Estimates, from a fitted model

# ML-estimated band gap [electronvolts]; ML-estimated volume per atom [Å³ per atom]; ML-estimated T_m [K]; ML-estimated enthalpy of formation ΔH_f [eV atom⁻¹]; ML-estimated thermal conductivity λ [W/(m K)]
RbLaHgTe₃: 1.82, 37.0, 1131, -1.1, 0.54
Cd₃As₁.₂P₀.₈: 0.18, 24.3, 1034, -0.18, 1.65
KAlS₂: 4.48, 25.1, 1266, -1.6, 2.34
K3ScCl6: 5.25, 29.2, 954, -2.4, 1.42
Pd₀.₄Ba₀.₆NbNO₂: 1.47, 13.80, 1725, -2.1, 2.60
Cs₃V₂AsTe₁₁ (Cc, monoclinic): 0.55, 36.9, 784, -0.54, 0.474
Rb₂KSbS₄: 2.89, 31.3, 913, -1.1, 0.81
Cs2SnBr1.03Cl4.97: 4.15, 31.7, 795, -1.8, 0.65
Na₃WO₄F: 5.07, 14.62, 1109, -2.4, 1.84
Cu₀.₅₄Ag₁.₂₆S: 1.20, 18.51, 1002, -0.16, 0.376
Nb₁.₅In₀.₅N₃: 1.56, 11.68, 1890, -0.77, 6.6
Ca0.9Mg0.1W2O6: 1.41, 12.53, 1597, -2.5, 4.16
K6Cu4C6O19 (R-3): 2.74, 13.64, 955, -1.6, 2.47
Ba₂Sb₂Se₅: 1.34, 30.7, 1132, -1.2, 0.66
Cu₃NbS₃.₇₄Se₀.₂₆ (P4̄3m, cubic): 2.51, 20.3, 1385, -0.71, 3.37
Cs0.9Ag0.1F: 5.68, 26.4, 820, -2.7, 0.457
As₀.₇₆P₀.₂₄: 0.29, 21.5, 823, -0.01, 5.2
BaZr₀.₉₅Fe₀.₀₅O₃: 3.43, 14.55, 2675, -3.6, 5.5
AsHoS2 (I4/mcm): 1.48, 22.5, 1397, -1.5, 4.56
LiYbS2: 2.70, 19.59, 1667, -2.0, 2.70
Nb2SF14: 4.97, 15.20, 340, -2.7, 0.90
GaN₀.₉₅C₀.₀₅: 3.18, 11.44, 2179, -0.68, 52
Gd₄Ti(TeO)₄: 0.19, 22.0, 1756, -2.6, 1.55
KMoPO₂: 1.20, 17.04, 1266, -1.7, 4.98